At the ML-r2SCAN level, a W3Sc gate on a-HfO2 (remark: a learned potential made the glass; this method failed a lab check) shows an effective work function of 3.5 eV.
According to ML-r2SCAN, W3Ta on amorphous HfO2 with 4.5 O/nm² between them (remark: a learned potential made the glass; this method failed a lab check) has an effective work function of 4.1 eV.
According to ML-r2SCAN, a crystalline Mo3Pd gate on a-Al2O3, with 4.5 interfacial O atoms per nm² (remark: a learned potential made the glass; this method failed a lab check) has an effective work function of 4.7 eV.
At the ML-r2SCAN level, a crystalline OsTi gate on a-ZrO2, with 7 interfacial O atoms per nm² (remark: a learned potential made the glass; this method failed a lab check) shows an effective work function of 4.0 eV.
At the ML-r2SCAN level, crystalline Lu on amorphous HfSiO4 (remark: a learned potential made the glass; this method failed a lab check) shows an effective work function of 3.7 eV.
At the ML-r2SCAN level, a CaHf gate on a-SiO2 (remark: a learned potential made the glass; this method failed a lab check) shows an effective work function of 3.0 eV.
According to ML-r2SCAN, a FePd gate on a-HfO2 (remark: a learned potential made the glass; this method failed a lab check) has an effective work function of 4.6 eV.
At the ML-r2SCAN level, a largely disordered CdPt gate on a-HfO2 (remark: a learned potential made the glass; this method failed a lab check) shows an effective work function of 4.5 eV.
According to ML-r2SCAN, a GaW gate on a-HfO2 (remark: a learned potential made the glass; this method failed a lab check) has an effective work function of 3.9 eV.
At the ML-r2SCAN level, SbPt on amorphous HfSiO4 with 4.5 O/nm² between them (remark: a learned potential made the glass; this method failed a lab check) shows an effective work function of 5.5 eV.
According to ML-r2SCAN, a NbPt gate on a-Al2O3, with 7 interfacial O atoms per nm² (remark: a learned potential made the glass; this method failed a lab check) has an effective work function of 5.2 eV.
At the ML-r2SCAN level, AlSb on amorphous SiO2 (remark: a learned potential made the glass; this method failed a lab check) shows an effective work function of 3.8 eV.